* RbMg₄As₃ (space group P4/mmm, no. 123): ML-hybrid DFT (HSE06) estimated E_gap 1.76 eV
* ordered Cs₀.₅K₀.₅BiO₂ (space group C2, no. 5): ML-hybrid DFT (HSE06) estimated E_gap 3.18 eV